Throughout this document, values are a machine-learned model's estimates of what the named functional would produce, not calculations or measurements. Some random noise has been added.

For an extra Na atom between lattice sites at the interface of Na (bcc) on Si(001) (remark: an idealized interface), surrogate r2SCAN gives the segregation energy (minimum dopant energy over interface sites minus its energy within the semiconductor) as -1.1 eV.
Result for Sc on the Al sublattice with vanadium occupying one La site as its nearest neighbour in LaAlO3 (remark: all defects neutral), surrogate HSE06 level, binding energy: 0.70 eV.
As for a complex of the Al_Ga substitutional defect and Y substituting for Ga at nearest-neighbour separation in wurtzite GaN, the neutral-state binding energy with surrogate HSE06 comes out at about 0.5 eV.
We consider Ru at an interstitial site and a single H interstitial on neighbouring sites in cuprite Cu2O, for which the surrogate HSE06 binding energy (drop in energy from two distant neutral defects to one neutral pair) is about 2.6 eV.
